Values estimated by a neural network for materials that may not exist (not simulated directly)

Q: What does ML-r²SCAN give for a Si3In/a-ZrO2 gate stack (remark: a learned potential made the glass)?
A: The work per unit area to separate the interface without relaxation is 1.49 J m-2.

Q: What does ML-r2SCAN+D4 give for Pb2InGaTe5(001) in Pbca, no. 61?
A: The ionization potential is 5.19 eV.

Q: What does ML-r2SCAN+rVV10 give for the dilute limit of Pt doping in Sn (elemental tin) in R-3m, no. 166?
A: The solution energy referenced to the solute's elemental chemical potential is -0.07 eV.

Q: What does ML-r²SCAN give for VPt6Sb in P4/mmm, no. 123?
A: The predicted band gap is 0.00 eV.

Task: estimate the ML-r²SCAN result for Nd6Er4Co21B15Pt14 in P4/mmm, no. 123.
Answer: modulus of rigidity 91 GPa

Q: What does ML-r2SCAN+rVV10 give for Cu(001) on LiCl(001) (rock salt structure) (remark: this method failed a lab check)?
A: The separation work is 0.41 J m-2.

Q: What does ML-r2SCAN and r2SCAN+rVV10 give for SrAg2SnTe2S2 in C2, no. 5?
A: The static dielectric constant ε0 is 16.4.

Task: estimate the ML-r²SCAN result for the (310) surface of ZrV4Mg4 in I4/m.
Answer: work function φ 3.68 eV

Task: estimate the ML-r2SCANh result for Rb4V2O7 in P-3m1, no. 164 (remark: without LO-TO splitting).
Answer: ω_max(Γ) 956 cm⁻¹

Q: What does ML-GGA-PBEsol give for Y16Al6GaNi4Sn2 in P-6m2, no. 187?
A: The resistivity ρ at 300 K is 174 uOhm cm.

Q: What does ML-r²SCAN give for V_Tl[0] in Hf3TaTl4 in R-3m, no. 166 (under thallium-rich conditions)?
A: The ΔEf is 0.73 eV.

Task: estimate the ML-r2SCAN+rVV10 with HSE06 band edges result for the Na2O(110)–Sn(100) interface.
Answer: barrier height ΦBn 0.52 eV